Estimates for ideal, clean interfaces

Crystal & Functional & Remark & Work of interfacial separation [J m-2] \\
\hline
BaNbO$_3$(110) [Pm-3m]/Ag$_2$F(01-11) [P-3m1] & surrogate r²SCAN+rVV10 & - & 2.03 \\
R-3m KLaTe2(10-11) on Fd-3m C(111) & surrogate r²SCAN+rVV10 & - & 1.82 \\
Pm-3m LaPb3(100) on I41/a BaMoO4(001) & surrogate r²SCAN+rVV10 & this method failed a lab check: work of separation & 0.74 \\
AuSn(0001) [P6$_3$/mmc]/PtSe$_2$(0001) [P-3m1] & surrogate r²SCAN+rVV10 & - & 0.77 \\
AlTi$_4$N$_3$(0001) [P6$_3$/mmc]/VNi$_3$(001) [I4/mmm] & surrogate r²SCAN+rVV10 & - & 5.71 \\
I4/mcm V5Si3(100) on P4/nmm BiOI(001) & surrogate r²SCAN+rVV10 & this method failed a lab check: work of separation & 1.08 \\
LiBr(100) [Fm-3m]/BaWO$_4$(001) [I4$_1$/a] & surrogate r²SCAN+rVV10 & - & 0.74 \\
NbGa$_3$(001) [I4/mmm]/Sr$_2$Ta$_2$O$_7$(010) [Cmcm] & surrogate r²SCAN+rVV10 & this method failed a lab check: work of separation & 0.96 \\